Sr<sub>2</sub>Si(100) (Pnma)/Ag<sub>3</sub>PSe<sub>4</sub>(010) (Pmn2<sub>1</sub>) was studied in ML-r2SCAN+rVV10 (remark: this method failed a lab check), where its work of separation (WoS) equals 1.46 J/m^2.
CrSb(10-10) (P6<sub>3</sub>/mmc)/BAs(111)B (F-43m) was studied in ML-r2SCAN+rVV10 (remark: this method failed a lab check), where its work of separation (WoS) equals 1.54 J/m^2.
ScN(100) (Fm-3m)/GaGeTe(0001) (R-3m) was studied in ML-r2SCAN+rVV10 (remark: this method failed a lab check), where its work of separation (WoS) equals 0.40 J/m^2.
SrNbO<sub>3</sub>(010) (Pnma)/Gd<sub>3</sub>BiO<sub>3</sub>(100) (C2/m) was studied in ML-r2SCAN+rVV10 (remark: this method failed a lab check), where its work of separation (WoS) equals 1.92 J/m^2.
P63/mmc Cr2AlC(0001) on Cmc21 SrBi2Ta2O9(100) was studied in ML-r2SCAN+rVV10 (remark: this method failed a lab check), where its work of separation (WoS) equals 3.45 J/m^2.
Within ML-r2SCAN+rVV10, KCl(100) (Fm-3m)/ZnCr<sub>2</sub>O<sub>4</sub>(100) (Fd-3m) (remark: this method failed a lab check) is found to have a work of separation (WoS) of 0.80 J/m^2.
Within ML-r2SCAN+rVV10, BiCuS<sub>2</sub>(001) (Pnma)/SnO<sub>2</sub>(101) (P4<sub>2</sub>/mnm) (remark: this method failed a lab check) is found to have a work of separation (WoS) of 0.84 J/m^2.
Within ML-r2SCAN+rVV10, Ba<sub>2</sub>Bi<sub>2</sub>O<sub>5</sub>(100) (P2<sub>1</sub>/c)/TiO<sub>2</sub>(101) (P4<sub>2</sub>/mnm) (remark: this method failed a lab check) is found to have a work of separation (WoS) of 1.11 J/m^2.
Within ML-r2SCAN+rVV10, ZnGeP<sub>2</sub>(101) (I-42d)/AlInN<sub>2</sub>(100) (Pmc2<sub>1</sub>) [wurtzite (11-20)] (remark: this method failed a lab check) is found to have a work of separation (WoS) of 1.54 J/m^2.
Within ML-r2SCAN+rVV10, Bi<sub>2</sub>Se<sub>3</sub>(0001) (R-3m)/SnSe(100) (Pnma) (remark: this method failed a lab check) is found to have a work of separation (WoS) of 0.33 J/m^2.
Rh<sub>2</sub>P(111) (Fm-3m)/AgYTe<sub>2</sub>(001) (P-42<sub>1</sub>m) was studied in ML-r2SCAN+rVV10 (remark: this method failed a lab check), where its work of separation (WoS) equals 1.32 J/m^2.
Within ML-r2SCAN+rVV10, LaS(100) (Fm-3m)/IrSb<sub>3</sub>(110) (Im-3) (remark: this method failed a lab check) is found to have a work of separation (WoS) of 1.66 J/m^2.